Estimated by a model fitted to DFT

compound & theory & remark & work of separation [J/m²] \\
\hline
NbN (10-10) [P-6m2] grown on Ir (100) [Fm-3m] & ML-estimated r²SCAN+rVV10 & - & 3.16 \\
LuPd (110) [Pm-3m] grown on ThSe2 (001) [Pnma] & ML-estimated r²SCAN+rVV10 & this method failed a lab check: work of separation & 1.59 \\
Ti3InN (100) [Pm-3m] grown on GeTe (111) [Fm-3m] & ML-estimated r²SCAN+rVV10 & this method failed a lab check: work of separation & 2.13 \\
Immm Nb3B4(001) on Fm-3m Rh(111) & ML-estimated r²SCAN+rVV10 & - & 5.31 \\
CoB (001) [Pnma] grown on ZnTe (100) [F-43m] & ML-estimated r²SCAN+rVV10 & this method failed a lab check: work of separation & 1.39 \\
ScPd3 (110) [Pm-3m] grown on SiS2 (010) [Ibam] & ML-estimated r²SCAN+rVV10 & this method failed a lab check: work of separation & 1.18 \\
W5Si3 (100) [I4/mcm] grown on Nb3Si2 (100) [P4/mbm] & ML-estimated r²SCAN+rVV10 & - & 3.65 \\
VIr3 (100) [Pm-3m] grown on ScSi (111) [Cmcm] & ML-estimated r²SCAN+rVV10 & - & 4.68 \\
SrPd5 (0001) [P6/mmm] grown on Dy (10-10) [P63/mmc] & ML-estimated r²SCAN+rVV10 & - & 4.02 \\